{"compound": "H3MnMo3NaO6", "space_group": "P213, #198", "method": "ML-r2SCAN+U+rVV10", "energy distance to the next-lowest conduction band with the same spin orientation [eV]": 0.0}
{"compound": "Br3CoFr", "space_group": "P63/mmc, #194", "method": "ML-r2SCAN+U+rVV10", "energy distance to the next-lowest conduction band with the same spin orientation [eV]": 0.0}
{"compound": "Al5Mo2O12", "space_group": "C2/m, #12", "method": "ML-r2SCAN+U", "energy distance to the next-lowest conduction band with the same spin orientation [eV]": 0.2}
{"compound": "F7La3Mn4O5", "space_group": "P42/m, #84", "method": "ML-r2SCAN+U", "energy distance to the next-lowest conduction band with the same spin orientation [eV]": 0.2}
{"compound": "Mn3O24V6W", "space_group": "R3, #146", "method": "ML-r2SCAN+U", "energy distance to the next-lowest conduction band with the same spin orientation [eV]": 0.0}
{"compound": "Ga4LiO8V", "space_group": "C2/m, #12", "method": "ML-r2SCAN+U", "energy distance to the next-lowest conduction band with the same spin orientation [eV]": 0.9}
{"compound": "Mn2NiO6", "space_group": "C2/m, #12", "method": "ML-r2SCAN+U+rVV10", "energy distance to the next-lowest conduction band with the same spin orientation [eV]": 0.3}
{"compound": "Pb2AlOsO6", "space_group": "C2/m", "method": "ML-DFT-r2SCAN", "energy distance to the next-lowest conduction band with the same spin orientation [eV]": 0.2}
{"compound": "CuF9SnZn", "space_group": "C2/c, #15", "method": "ML-DFT-r2SCAN", "energy distance to the next-lowest conduction band with the same spin orientation [eV]": 0.0}
{"compound": "Cr3Cu5Er6Fe3O16", "space_group": "P1, #1", "method": "ML-r2SCAN+U", "energy distance to the next-lowest conduction band with the same spin orientation [eV]": 0.2}
{"compound": "OsNb(PO4)3", "space_group": "P21", "method": "ML-DFT-r2SCAN", "energy distance to the next-lowest conduction band with the same spin orientation [eV]": 0.0}
{"compound": "As4Ca3Cu3O16", "space_group": "C2, #5", "method": "ML-DFT-r2SCAN", "energy distance to the next-lowest conduction band with the same spin orientation [eV]": 0.1}
{"compound": "La3Fe2RhO9", "space_group": "P-3m1", "method": "ML-r2SCAN+U", "energy distance to the next-lowest conduction band with the same spin orientation [eV]": 0.0}
{"compound": "C8H8Br2CoN2S2", "space_group": "C2/c, #15", "method": "ML-r2SCAN+rVV10", "energy distance to the next-lowest conduction band with the same spin orientation [eV]": 0.0}
{"compound": "C10H10Cl4CuAs2S", "space_group": "P-1, #2", "method": "ML-r2SCAN+rVV10", "energy distance to the next-lowest conduction band with the same spin orientation [eV]": 0.4}
{"compound": "BaF16Ni2Sn3", "space_group": "P-62m, #189", "method": "ML-DFT-r2SCAN", "energy distance to the next-lowest conduction band with the same spin orientation [eV]": 0.2}
{"compound": "CrO8V2", "space_group": "C2/c, #15", "method": "ML-DFT-r2SCAN", "energy distance to the next-lowest conduction band with the same spin orientation [eV]": 0.1}
{"compound": "NiO12Y5", "space_group": "C2/m, #12", "method": "ML-r2SCAN+U+rVV10", "energy distance to the next-lowest conduction band with the same spin orientation [eV]": 0.7}
{"compound": "CeK4O8Y3", "space_group": "R-3m, #166", "method": "ML-r2SCAN+rVV10", "energy distance to the next-lowest conduction band with the same spin orientation [eV]": 0.1}
{"compound": "CuO4V", "space_group": "Imma, #74", "method": "ML-r2SCAN+U", "energy distance to the next-lowest conduction band with the same spin orientation [eV]": 0.0}
{"compound": "GaMnO6Y2", "space_group": "P21/c, #14", "method": "ML-r2SCAN+U", "energy distance to the next-lowest conduction band with the same spin orientation [eV]": 0.1}
{"compound": "Mg6Mn3Mo2O16Y", "space_group": "P-31m, #162", "method": "ML-r2SCAN+U", "energy distance to the next-lowest conduction band with the same spin orientation [eV]": 0.0}
{"compound": "Cs15NbPuSb2Te7", "space_group": "Pmn21, #31", "method": "ML-r2SCAN+rVV10", "energy distance to the next-lowest conduction band with the same spin orientation [eV]": 0.0}
{"compound": "Rb2Te4UY", "space_group": "P2/m, #10", "method": "ML-r2SCAN+rVV10", "energy distance to the next-lowest conduction band with the same spin orientation [eV]": 0.1}